ML-r2SCAN predicts that W2Ir3B5 (P-6m2) has a predicted E_g of 0.0 eV.
ML-r2SCAN+rVV10 predicts that Cs3HoI6 (P21/c) has a modulus of rigidity of 5 GPa.
ML-r2SCAN+rVV10 predicts that the (111) surface of Hf2NiAs (P21/m) has a vacuum work function of 4.0 eV.
ML-r2SCAN gives amorphous SiO2/HfO2 with an oxide layer of 75% Mg and 25% Nd (remark: a learned potential made the glass; this method failed a lab check; the HfO2 is largely crystalline) a ΔV_th of -0.42 V.
ML-r2SCAN gives SrB2O4 (P21/c) a conduction-band effective mass of 0.6 m0.
ML-r2SCAN gives LaRe2Pt2B4 (P42mc) a plasma frequency of 2.8 eV.
ML-r2SCAN gives α-Ga2O3 (0001) with a Sn overlayer an interfacial energy of 0.9 J m-2.
ML-r2SCAN predicts that Hf3TiC4 (Pm-3m) has a bulk modulus B of 247 GPa.
ML-HSE06 + SOC predicts that the ZnSTe (Te content 87.5%)/InGaAs (In content 50%) interface (substrate: InP(110)) (remark: this method failed a lab check) has a valence band step from In0.5Ga0.5As to ZnS0.125Te0.875 of -0.1 eV.
ML-r2SCAN+rVV10 with HSE06 band edges predicts that aluminum replacing magnesium (Al(Mg)) in Mg2HgTe3 (Cc) (remark: further charges may be stable) has a (+/0) charge transition level above the VBM of 2.0 eV.
ML-HSE06 gives Rb2Mg6MoSe12 (I-42d) a predicted E_g of 1.2 eV.
ML-r2SCAN gives a MoBe/a-SiO2 gate stack (remark: a learned potential made the glass) an unrelaxed work of separation of 1.9 J m-2.
ML-r2SCAN with HSE06 band edges gives interstitial H in CH3NdO7S (P41) (in the growth that favours it most) (remark: further charges may be stable) a formation energy ΔE_f with the Fermi level at the center of the bandgap of 1.3 eV.
ML-r2SCAN gives a crystalline ZrN/a-SiO2 gate stack (remark: a learned potential made the glass; this method failed a lab check) an effective gate work function φ_m,eff of 3.1 eV.
ML-r2SCAN+rVV10 with HSE06 band edges gives a PbFCl-type CaHBr (001)/rhombohedral LaCuO2 (01-12) heterostructure a valence band step from LaCuO2 to CaHBr of -1.9 eV.
ML-r2SCAN gives a dilute Fe solute in W (Pm-3n) an enthalpy of solution from the pure element of 0.7 eV.